Within ML-r2SCAN, Li3Ba3CuZnGe2SiS12 (P1) is found to have a bulk elastic modulus of 41.8 GPa. Within an ML model of a dielectric-dependent hybrid + spin-orbit coupling, the interface of LaScxIn1−xO3 (x = 0.25) with KTaO3, coherently strained to (001)-oriented La0.5Bi0.5LuO3 (remark: this method failed a lab check) is found to have a valence band offset E_v(LaSc0.25In0.75O3) − E_v(KTaO3) of -0.07 eV. Within ML-HSE06 + spin-orbit coupling, the interface of Si0.6875Ge0.1875Sn0.125 with Si1−xGex (x = 0.25), coherently strained to (001)-oriented Si0.75Ge0.25 (remark: this method failed a lab check) is found to have a valence band offset E_v(Si0.6875Ge0.1875Sn0.125) − E_v(Si0.75Ge0.25) of 0.38 eV. Within ML-r2SCAN, the (116) surface of Be4BiSb5O17 (C2, monoclinic) (from the bulk band edges) is found to have an ionization potential of 6.68 eV. Within ML-HSE06 + spin-orbit coupling, the interface of AlxGa1−xSb (x = 0.9375) with Al0.0625Ga0.9375As0.3125Sb0.6875, coherently strained to (001)-oriented AlSb (remark: this method failed a lab check) is found to have a conduction band offset E_c(Al0.0625Ga0.9375As0.3125Sb0.6875) − E_c(Al0.9375Ga0.0625Sb) of -0.84 eV. Within ML-r2SCAN+rVV10, C9H16Bi9NO (P-1) is found to have a ΔH_f of -0.07 eV per atom. MgScLuO4 (Imma, orthorhombic) was studied in ML-r2SCAN+U and HSE06, where its static dielectric constant κ equals 13.3. TiMnAlFePd4Pt4 (P1, triclinic) was studied in ML-r2SCAN, where its predicted energy band gap equals 0.00 eV. a Mo(110) coating on litharge-structured PbO(001) was studied in ML-r2SCAN+rVV10 with HSE06 band edges, where its φ_Bn equals 0.60 eV. Cr on the Na site in NaSmSe2 (R-3m, rhombohedral) (optimal growth conditions for forming the defect) was studied in ML-r2SCAN+rVV10 with HSE06 band edges (remark: further charges may be stable), where its defect formation enthalpy with the Fermi energy at midgap equals 0.25 eV. Within ML-r2SCAN+rVV10, monolayer ZrSe2 on Cu(110) is found to have a work of adhesion W_adh for rigid separation of 1.13 J/m2. The (100) surface of Sc6CdTl5 (Cmmm, orthorhombic) was studied in ML-r2SCAN, where its WF equals 3.85 eV.